Surrogate-model predictions

m-HfO2, complex of Ti at the Hf position and a H interstitial by estimated HSE06 hybrid DFT (remark: shallow levels aren't counted) -> transition level above valence band (0/-2) 4.39 eV